Estimates, from a fitted model

ML-estimated formation energy [eV/at.]
NbFe2HO5: -1.98
Ca3Ge2S7: -1.45
EuW2: 0.16
LaAl0.35Ni4.65: -0.30
Hf2Na6O16Se3: -2.04
Na5Ga2H11: -0.16
GdW5 (P6/mmm): 0.06
MnIn2Ga2O7: -2.09
Zr4Ge: -0.54
N2H8SeCl6: -0.41
Rb3Sb2F9: -2.71
LiTcO4: -1.70
Ge0.76Ti0.24O2: -2.24
CaAlSiO4Br: -3.17
Mn5N2: -0.34
Ga2GeO4(OH)2: -1.85